Estimates from a network trained on simulations for real and hypothetical materials (not first-principles results).

At the ML-r2SCAN with hybrid band edges level, Al₀.₈Zr₀.₂O₀.₉₇N₀.₄₂/GaN (remark: a learned potential made the glass; this method failed a lab check) shows a conduction-band offset ΔE_c (Al₀.₈Zr₀.₂O₀.₉₇N₀.₄₂ minus GaN) of 1.67 eV. According to ML-r²SCAN, W-Mo-Si glass (36 at.% Mo and 24 at.% Si, balance W) (remark: a learned potential made the glass) has a ΔE_f of 0.10 eV per atom. According to ML-r2SCAN+rVV10, monoclinic La₈As₄Se₃ in C2/m has a free-carrier plasma frequency of 2.68 eV. At the ML-r²SCAN level, an orthorhombic Ba₂SrSi₃Ir₃(101) slab in Cmce shows an electron work function of 2.96 eV. According to ML-r2SCAN+U, triclinic MoO(SeO₄) in P1̄ (at a temperature of 300 K) has a lattice thermal conductivity κ_pure of isotopically pure material of 2.93 W/(m·K). At the ML-r²SCAN level, La6Co17Ga6As in Fm-3m shows a formation enthalpy of -0.21 eV per atom. At the ML-r²SCAN level, a rhombohedral HfCeCN(101̄4) slab in R3m shows a r²SCAN ΔE_ads(H) of -0.49 eV. At the ML model of a learned potential level, amorphous Ge-S-Te-Si (28 at.% S, 12 at.% Te and 7 at.% Si, balance Ge) shows a mass density (ρ) of 4.04 g/cc.